Neural-network predictions for known or invented materials.

We ran ML-r2SCAN+rVV10 on I4/mmm Ba4As2O(001) on Im-3m W(110) (remark: this method failed a lab check) and found that its work of separation is 1.6 J/m^2.
We ran ML-DFT-r2SCAN on Mn2Co3Ga (space group P6_3/mmc) and found that its compression modulus is 147 GPa.
When ordered ZnTe0.75Se0.25 (space group I-42m) is calculated with ML-r2SCAN+rVV10, the compression modulus is 55 GPa.
We ran ML-DFT-r2SCAN on Th2Os3MnSi4 (space group P-4m2) and found that its ΔE_f is -0.7 eV per atom.
When a VTc (110) [Pm-3m]/BaTiO3 (100) [P4mm] Schottky contact is calculated with ML-r2SCAN+rVV10 with HSE06 band edges (remark: this method failed a lab check), the electron Schottky barrier is 0.2 eV.
We ran ML-HSE06+SOC on the junction between Cd0.4375Zn0.5625Se and In0.8125Ga0.1875As0.375P0.625 on InP(001) (remark: this method failed a lab check) and found that its valence band lineup (Zn0.5625Cd0.4375Se measured from In0.8125Ga0.1875As0.375P0.625) is -0.6 eV.
We ran ML-DFT-r2SCAN on YSc2As (space group Cmcm) and found that its compression modulus is 72 GPa.
When the (101) surface of Sr3Zn5Ni13 (space group Immm) is calculated with ML-DFT-r2SCAN, the vacuum work function is 3.2 eV.
When a-Si83C12N5 (density 2.627 g/cm³) is calculated with ML-r2SCAN+rVV10 (remark: a learned potential made the glass), the E is 151 GPa.
We ran an ML model of a learned potential on a-As33S46Te21 and found that its mass density ρ_m is 3.8 g/cc.
When a-Ge40Ga36Te24 is calculated with ML-r2SCAN+rVV10 (remark: a learned potential made the glass), the formation energy is 0.0 eV per atom.
When a (010)-oriented surface of LaCs3AlAs3O12 (space group Pmc2_1) is calculated with ML-DFT-r2SCAN, the surface energy per unit area is 0.4 J/m^2.
We ran an ML model of the study of adsorption in HSE06+D4 (starting from r2SCAN's structures) on a (20-1)-oriented surface of Ce5As2Te4 (space group C2/m) and found that its energy change on hydrogen adsorption using the HSE06 hybrid functional with Grimme's D4 dispersion is -0.2 eV.
We ran ML-r2SCAN+rVV10 on amorphous 35.1Nb2O5-47.3WO3-15.3Sc2O3-2.3Ta2O5 (mol%) (remark: a learned potential made the glass) and found that its formation energy is -2.8 eV per atom.
We ran ML-DFT-r2SCAN on amorphous 68ZrO2-15.2TiO2-15.2SiO2-1.5La2O3 (mol%) (remark: a learned potential made the glass) and found that its static dielectric constant is 20.
We ran ML-r2SCAN+rVV10 on a (100)-oriented surface of KYP2O7 (space group P2_1/c) and found that its surface energy per unit area is 0.7 J/m^2.